Learned estimates of DFT results for possibly hypothetical materials (not simulated directly).

| crystal | method | remark | E<sub>c</sub> − E<sub>F</sub> at the interface [eV] |
|---|---|---|---|
| Sc<sub>5</sub>Si<sub>3</sub>/Si (111) metal-semiconductor junction, with As segregation | ML-r²SCAN with HSE06 band edges | this method failed a lab check | 0.2 |
| Dy on β-Ga2O3(-201) | ML-r²SCAN with HSE06 band edges | this method failed a lab check; 4f levels left out | -0.2 |
| LaH2 on diamond(110) | ML-r²SCAN with HSE06 band edges | this method failed a lab check | 4.1 |
| RuB<sub>2</sub>/InAs (001) metal-semiconductor junction | ML-r²SCAN with HSE06 band edges | this method failed a lab check | -0.5 |